{"formula": "Ti (0001)/single-layer PdSe2 junction", "xc": "ML-r2SCAN+rVV10", "unrelaxed work of separation W_sep [J m-2]": 5.81}